None of the values below was calculated or measured; each is a machine-learned estimate of what the named method would yield. Some random noise has been added.

Method: ML-predicted HSE06; property: pair stabilization energy (energy saved by combining two neutral defects into a neutral complex); structure: monolayer MoS2 with a single Fe atom replacing Mo sitting right next to substitutional Re on the Mo site; value: 0.8 eV.
Evaluating the neutral-pair binding energy for a vacancy left by a missing O atom in the first coordination shell of the Pt_i defect in tetragonal SrTiO3 with ML-predicted HSE06 gives 2.0 eV.
Result for one Na atom in an interstitial position next to Co occupying one In site in InP (F-43m), ML-predicted HSE06 level, pair binding strength (energy by which the neutral pair lies below its separate neutral constituents): 0.3 eV.
The table lists the ML-predicted HSE06 neutral complex binding energy for Si3N4 containing Sb substituting for N and P substituting for N as nearest neighbours as about 0.47 eV.
Q: What is the ML-predicted HSE06 pair stabilization energy (energy saved by combining two neutral defects into a neutral complex) for the nearest-neighbour pair of the Sb_Mo substitutional defect and an extra Cr atom on the monolayer in monolayer MoSe2? A: 3.1 eV.
